Machine-learning estimates, not calculations

{"formula": "fluorite CaF2", "case": "S substituting for F directly beside a single O atom replacing F", "xc": "estimated HSE06", "binding energy (positive if they attract) (O_F(0) + S_F(+1) → O_F–S_F(+1)) [eV]": 1.95}
{"formula": "zinc-blende AlAs", "sg": "F-43m", "case": "Mg_Al-Cr_i pair", "xc": "ML-estimated HSE06", "binding energy (positive if they attract) (Mg_Al(-1) + Cr_i(+1) → Mg_Al–Cr_i(0)) [eV]": 0.63}
{"formula": "silicon", "case": "nearest-neighbor pair of a copper interstitial and a Te_Si substitution", "xc": "estimated HSE06", "binding energy, neutral complex from neutral partners [eV]": 0.61}
{"formula": "BN", "sg": "F-43m", "case": "Hf on B's site next to interstitial Mn", "xc": "estimated HSE06", "defect-pair binding energy for Hf_B(0) + Mn_i(0) → Hf_B–Mn_i(0) [eV]": 1.92}